Estimated by a model fitted to DFT

Q: What does surrogate DFT-HSE06 give for a magnesium–barium defect pair (Mg_{Hf}–Ba_{Hf}) in HfO2 in Pca21?
A: The binding energy of the complex (positive if bound) for (Ba_{Hf}–Mg_{Hf}) (q = -2) from Ba_{Hf} (q = 0) + Mg_{Hf} (q = -2) is 1.3 eV.

Q: What does ML-predicted DFT-HSE06 give for Be on In's site next to Br on O's site in bixbyite In2O3 in Ia-3?
A: The binding energy of the complex (positive if bound) for Fermi energy at mid-gap is 1.43 eV.

Task: estimate the ML-DFT-HSE06 result for a pair made of vanadium in an interstitial position and iron in an interstitial position in Si-I.
Answer: binding energy of the complex (positive if bound) for (Fe_{i}–vanadium_{i}) (q = 0) from Fe_{i} (q = 0) + vanadium_{i} (q = 0) 0.74 eV

Task: estimate the ML-predicted DFT-HSE06 result for Be on Zr's site next to Cd on Zr's site in monoclinic ZrO2 in P21/c.
Answer: binding energy of the complex (positive if bound) for (Be_{Zr}–Cd_{Zr}) (q = -2) from Be_{Zr} (q = 0) + Cd_{Zr} (q = -2) 0.96 eV

Q: What does surrogate DFT-HSE06 give for a scandium–phosphorus defect pair (Sc_{Hf}–P_{O}) in HfZrO4 in Pc (alloy with ordered site occupancy)?
A: The binding energy of the complex (positive if bound) for (P_{O}–Sc_{Hf}) (q = +2) from P_{O} (q = +3) + Sc_{Hf} (q = -1) is 1.11 eV.

Q: What does ML-DFT-HSE06 give for a nickel–indium defect pair (Ni_{i}–In_{Al}) in θ-Al2O3 in C2/m?
A: The binding energy of the complex (positive if bound) for (In_{Al}–Ni_{i}) (q = +1) from In_{Al} (q = 0) + Ni_{i} (q = +1) is 0.1 eV.

Task: estimate the ML-estimated DFT-HSE06 result for a lithium–tellurium defect pair (Li_{i}–Te_{As}) in ZB GaAs.
Answer: binding energy of the complex (positive if bound) for neutral pair from neutral constituents -0.34 eV

Task: estimate the surrogate DFT-HSE06 result for a vacancy–niobium defect pair (V_{C}–Nb_{C}) in 4H-SiC.
Answer: binding energy of the complex (positive if bound) for (Nb_{C}–V_{C}) (q = +2) from Nb_{C} (q = +1) + V_{C} (q = +1) 1.32 eV

Q: What does estimated DFT-HSE06 give for a sodium–chlorine defect pair (Na_{Ga}–Cl_{O}) in beta-Ga2O3 in C2/m?
A: The binding energy of the complex (positive if bound) for (Cl_{O}–Na_{Ga}) (q = +1) from Cl_{O} (q = +1) + Na_{Ga} (q = 0) is 0.82 eV.

Q: What does ML-estimated DFT-HSE06 give for Be on Ga's site next to Hf on Ga's site in wurtzite GaN in P63mc?
A: The binding energy of the complex (positive if bound) for neutral pair from neutral constituents is 3.38 eV.